All values below are estimates from a machine-learned model of what the named method would give, not calculations or measurements. Some random noise has been added.

The table lists the estimated r2SCAN relaxed work of separation (cost per unit area of detaching the film, with the impurity on the more favourable face) for B-ended W2B(001) (CuAl2 structure) coated with Tl(0001), with 0.58 ML of H at the boundary (remark: not checked against measurements) as 0.88 J/m².
Within the estimated r2SCAN approximation, the work of adhesion (energy per area to part the interface into relaxed surfaces, leaving the impurity where the energy is lower) for the Ba(110)/Ni2Si(210) (Co2Si structure) stack with 5.6 Cl atoms per square nanometre between the layers (remark: not checked against measurements) takes the value 1.8 J/m2.
Going by estimated r2SCAN, the relaxed separation work (lower of the values for leaving the impurity on the film or on the substrate) for Au(001) bonded to ScB2(10-11) (aluminium diboride structure) with 1.1e15 Si atoms per square centimetre in between (remark: not checked against measurements) should be 1.6 J/m2.
Checked the estimated r2SCAN+rVV10 relaxed separation energy per unit area for Ag(001) in contact with WSi2(001) (molybdenum disilicide structure) across an interface containing S at an areal density of 6.5 nm^-2 (remark: this method has passed no lab check, and failed one on pairs that react) and got 1.1 J/m2.
What does estimated r2SCAN give for the relaxed work of separation (cost per unit area of detaching the film, with the impurity on the more favourable face) of an overlayer of Cr(110) on baddeleyite-type ZrO2(111) with 6.1 atoms/nm² of H at the buried interface (remark: not checked against measurements)? 1.3 J/m².
With the estimated r2SCAN functional, the relaxed interfacial work of separation for Pd(001)/rock salt-type TiN(001) with B at a dose of 5.6e14 cm^-2 between film and substrate (remark: not checked against measurements) works out to 1.30 J/m2.
